Surrogate-model predictions

Within ML-estimated r2SCAN+rVV10, a cubic CoSi(100)/cubic Mo3Si(100) junction is found to have a work of separation of 3.8 J/m².

a monoclinic Pt3Si(11-1)/orthorhombic Ca2SnO4(010) junction was studied in ML-estimated r2SCAN+rVV10 (remark: this method failed a lab check: work of separation), where its work of separation equals 2.1 J/m².

a ZrSi2-type HfGe2(010)/orthorhombic RuP2(010) junction was studied in ML-estimated r2SCAN+rVV10 (remark: this method failed a lab check: work of separation), where its work of separation equals 2.5 J/m².

Within ML-estimated r2SCAN+rVV10, a zircon-type ZrSiO4(100)/hexagonal InN(10-10) junction is found to have a work of separation of 1 J/m².

Within ML-estimated r2SCAN+rVV10, Immm Ti3B4(001) on P63/mmc GaS(0001) (remark: this method failed a lab check: work of separation) is found to have a work of separation of 1.4 J/m².

a hexagonal ScB2(0001)/hexagonal AlN(0001)A junction was studied in ML-estimated r2SCAN+rVV10 (remark: this method failed a lab check: work of separation), where its work of separation equals 4.3 J/m².

Within ML-estimated r2SCAN+rVV10, Pm-3m LiTl(110) on R-3 CaSnO3(01-12) (remark: this method failed a lab check: work of separation) is found to have a work of separation of 1.2 J/m².

Within ML-estimated r2SCAN+rVV10, a cubic SrTl(100)/cubic CoGa(110) junction is found to have a work of separation of 2.1 J/m².

Within ML-estimated r2SCAN+rVV10, an AuCu3-type TmIn3(100)/hexagonal PrBr3(11-20) junction (remark: this method failed a lab check: work of separation) is found to have a work of separation of 0.6 J/m².

Within ML-estimated r2SCAN+rVV10, a B2 ErMg(110)/cubic Sc4C3(110) junction (remark: this method failed a lab check: work of separation) is found to have a work of separation of 2.6 J/m².

a Rh(111)/zinc blende-structured BN(110) stack was studied in ML-estimated r2SCAN+rVV10 (remark: this method failed its lab check), where its work of separation equals 2.1 J/m².

a cubic Cu3Au(111)/cubic TbNiSb(100) junction was studied in ML-estimated r2SCAN+rVV10 (remark: this method failed a lab check: work of separation), where its work of separation equals 2.2 J/m².

a monoclinic HfTe3(001)/orthorhombic SrSnO3(001) junction was studied in ML-estimated r2SCAN+rVV10 (remark: this method failed a lab check: work of separation), where its work of separation equals 0.4 J/m².

Within ML-estimated r2SCAN+rVV10, P63/mmc Ta4AlC3(0001) on R-3m PtCoO2(0001) is found to have a work of separation of 7.3 J/m².

Within ML-estimated r2SCAN+rVV10, I4/mcm Co2B(101) on P-3m1 BaMg2Sb2(0001) (remark: this method failed a lab check: work of separation) is found to have a work of separation of 1.7 J/m².

Within ML-estimated r2SCAN+rVV10, a rhombohedral NaTmS2(0001)/rhombohedral RbDyO2(0001) junction is found to have a work of separation of 1 J/m².